Predictions of a model fitted to DFT for possibly hypothetical materials (not first-principles results):

orthorhombic KRb5H15Rh3 (C2221) | ML-r²SCAN | hole effective mass 38 mₑ
trigonal barium lead tin oxide Ba3PbSn2O9 (P-3m1) | ML-r²SCAN | low-frequency dielectric constant 22.3
monoclinic VTi2(PO4)3 (C2/c) | ML-r2SCAN+U | average electron effective mass 12.7 mₑ
Ni(001)/ZnF2(110) stack | ML-r2SCAN+rVV10 with HSE06 band edges | n-type barrier height 1.71 eV